Compound, Symmetry, Case, Theory, Remark, Result
NaNd3GeSe7, "P63, hexagonal", 300 K, ML-r2SCAN meta-GGA, -, kL (no isotope scattering) 1.45 W/mK
HfTiMo4, "F-43m, cubic", -, ML-r2SCAN meta-GGA, -, plasma frequency 5.04 eV
La4Cu5P7, I-42m, (102) surface, ML-r2SCAN meta-GGA, -, WF 3.70 eV
Mg2Ge, "Fm-3m, cubic", vacancy on the magnesium sublattice (V_Mg), ML-HSE06 hybrid DFT, further charges may be stable, charge-state transition level (0/1−) referenced to the VBM 0.00 eV
C18H12N2NiP2, "P21/c, monoclinic", -, ML-r2SCAN+rVV10, -, effective mass of a hole (m*h) 7.6 m_0
non-crystalline Ge35S44Se21, -, -, ML-r2SCAN with HSE06's shift, a learned potential made the glass; this method failed a lab check, predicted Tauc band gap 1.90 eV
Cs2Hf3Cd9Te6Pb2Br24, "P-1, triclinic", -, ML-r2SCAN+rVV10, -, modulus of rigidity 7.9 GPa
La2RhPd3Ge4, P-4m2, (112) surface, ML-RPBE, -, ΔE_O (RPBE) -0.52 eV
TiAl(101) on top of tungsten carbide-structured MoC(10−11), -, -, ML-r2SCAN+rVV10, this method failed a lab check, work of separation (WoS) 3.90 J m⁻²
(10-11) PbHgBr2 surface, "R-3m, rhombohedral", from the bulk band edges, ML-r2SCAN+rVV10, -, ionization potential 6.07 eV
non-crystalline 53.9GeO2–19.8In2O3–26.3BaO (mol%), -, -, ML-r2SCAN+rVV10, a learned potential made the glass, ΔE_form -2.05 eV/atom
HfCo6Au6, "P6/mmm, hexagonal", "interchange of one Hf atom and one Au atom, charge: 0", ML-r2SCAN meta-GGA, -, total energy change on exchanging the positions of two nearby atoms 1.21 eV
RbNpF6, "R-3m, rhombohedral", -, ML-r2SCAN+rVV10, -, electron effective mass 23.8 m_0
La2PdAg3Sn4, "P-4m2, tetragonal", -, ML-r2SCAN meta-GGA, -, modulus of rigidity 23.2 GPa
RuNi, "P4/mmm, tetragonal", "interchange of one Ni atom and one Ru atom, charge: 0", ML-r2SCAN meta-GGA, -, total energy change on exchanging the positions of two nearby atoms 0.00 eV
LaRu2 in contact with 6H-SiC(000-1), -, -, ML-r2SCAN meta-GGA, -, interfacial energy σ 0.61 J m⁻²